Values estimated by a neural network for real and hypothetical materials:

ML-r²SCAN run on tetragonal Ti5MnPt2 (I4/mcm) finished: λ × ρ_0 = 20.0 ×10⁻¹⁶ Ω m²